amorphous Y0.67Hf0.33O0.303N0.908 by ML-r²SCAN+rVV10 (remark: a learned potential made the glass) => density 6.64 g/cm3
BHg28Mg7S38Sm [R3m, rhombohedral] by ML-r2SCAN => r2SCAN electronic dielectric constant 7.38
Ni2P2Sr [I4/mmm, tetragonal] by ML-r2SCAN (remark: without LO-TO splitting) => top zone-centre optical mode 341 cm⁻¹
Ga2SnSr6 [Immm, orthorhombic] by ML-r2SCAN => plasma energy ħω_p 1.67 eV
KNbO3/SrZr0.25Hf0.75O3, strained to PrScO3 (001) by an ML model of a dielectric-dependent hybrid with spin–orbit coupling (remark: this method failed a lab check) => valence band offset ΔE_v (positive if lower in SrZr0.25Hf0.75O3) 0.59 eV
double-layer ScBr3 by ML-r²SCAN+rVV10 (remark: this method failed a lab check) => interfacial work of separation 0.179 J/m²
amorphous Si0.6Zn0.4O1.6/4H-SiC stack by ML-r²SCAN with hybrid band edges (remark: a learned potential made the glass; this method failed a lab check) => conduction band offset ΔE_c (positive if lower in 4H-SiC) 0.98 eV
β-Ga2O3/β-AlIn0.25Ga0.75O3, strained to β-Ga2O3 (010) by an ML model of a dielectric-dependent hybrid with spin–orbit coupling (remark: this method failed a lab check) => valence band offset ΔE_v (positive if lower in β-AlIn0.25Ga0.75O3) 0.07 eV
amorphous Ge94Y6 oxynitride with 17% N by ML-r2SCAN (remark: a learned potential made the glass) => estimated gap with tail states 2.84 eV
ZrW2/GaAs(110) by ML-r2SCAN => interfacial energy 0.30 J/m²
CaCoGe2O6 [C2/c, monoclinic] by ML-r²SCAN+U => hole eff. mass 13.2 mₑ
Sr0.5Pb0.5TiO3/BaTiO3, strained to La0.5Y0.5ScO3 (001) by an ML model of a dielectric-dependent hybrid with spin–orbit coupling (remark: this method failed a lab check) => valence band offset ΔE_v (positive if lower in BaTiO3) 0.69 eV
In2O7Ti2 [C2/m, monoclinic], Ti on the O site by ML-HSE06 (remark: further charges may be stable) => acceptor level (0/1−) above E_v 4.01 eV
Ge [P63/mmc], interstitial F, in the growth that favours it most by ML-r²SCAN with HSE06 band edges (remark: further charges may be stable) => formation energy ΔE_f with the Fermi level at the center of the bandgap 1.30 eV
amorphous 67.5SiO2–27.8Ta2O5–4.6Y2O3 (mol%) by an ML model of a learned potential => density 4.46 g/cm3
AgO8Pa3 [P-3m1, trigonal] by ML-r²SCAN and r²SCAN+rVV10 => static dielectric constant ε_0 26.7